ML estimates for possibly hypothetical materials (not first-principles results).

- Mg$_{4}$CsP$_{3}$(0001) surface in R$\bar{3}$m: ML-r²SCAN γ$_{surf}$ 0.37 J/m^2
- Ba4Pu6O19 in I23: ML-r²SCAN shear modulus of elasticity 39.0 GPa
- NbBi$_{2}$AgO$_{6}$ in P2$_{1}$/c: ML-r2SCAN+U m$_{e}$* 0.88 m0
- HfLaGe(101) surface in I4/mmm: ML-r²SCAN γ$_{surf}$ 1.34 J/m^2